Surrogate-model predictions

| Compound | Space group | System | Functional | Remark | Result |
|---|---|---|---|---|---|
| In2O3 | Ia-3 | migration of interstitial Ru, bixbyite, charge +3 | ML-estimated r2SCAN | - | migration barrier 1.74 eV |
| GaAs | F-43m | Hf_int in the +3 charge state, zinc-blende | ML-estimated r2SCAN | - | migration barrier 1.81 eV |
| GaSb-I | - | tellurium in place of one antimony atom beside a chlorine atom occupying an antimony site | ML-HSE06 | - | binding energy, neutral complex from neutral partners 0.34 eV |
| rock-salt MgO | - | 1NN complex of the V_Mg defect with a vacant Mg site | ML-HSE06 | shallow levels aren't counted | ε(+1/0) above the valence band maximum 0.08 eV |
| bixbyite Y2O3 | - | Pd interstitial in charge state +1 | ML-estimated HSE06 | - | hopping barrier for long-range diffusion 0.89 eV |
| wurtzite ZnO | P63mc | interstitial Zn next to interstitial Zn | ML-estimated HSE06 | - | binding energy with the Fermi level at the valence band's top -1.61 eV |
| monoclinic HfO2 | - | complex of Al on the Hf site and P in place of one Hf atom | surrogate HSE06 | - | binding energy for Al_Hf(-1) + P_Hf(-3) → Al_Hf–P_Hf(-4) -0.09 eV |
| monoclinic ZrO2 | - | Ba on Zr's site next to interstitial F | ML-estimated HSE06 | - | binding energy of the pair in charge state -3 0.47 eV |
| zinc-blende ZnSe | - | P_i in the -1 charge state | ML-r2SCAN | - | diffusion barrier 0.83 eV |
| β-Ga2O3 | - | nearest-neighbor pair of a Fe_i interstitial and I replacing an O atom | ML-predicted HSE06 | - | binding energy (positive if they attract) (Fermi level at the conduction band's bottom) 0.12 eV |
| orthorhombic YF3 | - | mobile interstitial As in the -1 charge state | ML-HSE06 | - | migration barrier 0.59 eV |
| α-Al2O3 | R-3c | substitutional Li on the Al site and F substituting for O on neighbouring sites | ML-HSE06 | - | defect-pair binding energy for F_O(+1) + Li_Al(-1) → F_O–Li_Al(0) 1.18 eV |
| α-quartz SiO2 | - | interstitial F beside an As atom occupying an O site | ML-HSE06 | shallow levels aren't counted | transition level above valence band (+2/+1) 1.11 eV |
| quartz-type GeO2 | - | single B atom replacing Ge with Y on the Ge sublattice as its nearest neighbour | surrogate HSE06 | - | charge-conserving binding energy for B_Ge(-1) + Y_Ge(0) → B_Ge–Y_Ge(-1) 1.27 eV |
| LiTaO3 | - | Na(i) [+1], rhombohedral | surrogate r2SCAN | - | migration barrier 1.5 eV |
| silicon | - | nearest-neighbour configuration of the C_Si substitutional defect and Ag occupying one Si site | ML-HSE06 | - | fixed-charge binding energy for Ag_Si(+1) + C_Si(0) → Ag_Si–C_Si(+1) 0.72 eV |